| formula | symmetry | theory | estimated smallest direct gap including spin–orbit coupling (SOC) [eV] |
|---|---|---|---|
| monoclinic PaIn$_{2}$Cl$_{6}$ | P2$_{1}$/c | ML-HSE | 2.89 |
| tetragonal AlGaTl$_{2}$Te$_{4}$ | P4mm | ML-r²SCAN+rVV10 | 0.62 |
| monoclinic InNa$_{5}$Cl$_{6}$ | C2/m | ML-r²SCAN+rVV10 | 3.92 |
| RbPaH2F8 | P-1 | ML-HSE | 6.45 |
| trigonal Hg$_{2}$MgK$_{3}$F$_{9}$ | P-3m1 | ML-r²SCAN | 2.65 |
| orthorhombic AgTlAl$_{2}$Cl$_{8}$ | Ima2 | ML-HSE | 5.00 |
| Cs2AcScSe4 | Fddd | ML-r²SCAN+rVV10 | 2.62 |
| orthorhombic YLaSe$_{3}$ | Pnma | ML-HSE | 1.09 |
| monoclinic AlSr$_{3}$Sb$_{3}$ | C2/c | ML-r²SCAN+rVV10 | 0.78 |
| WMgS4 | Amm2 | ML-GW (G₀W₀@r²SCAN) | 2.46 |
| trigonal Zr$_{2}$SnBa$_{3}$O$_{9}$ | P-3m1 | ML-r²SCAN | 4.65 |
| Rb2TeS4 | C2/m | ML-HSE | 2.38 |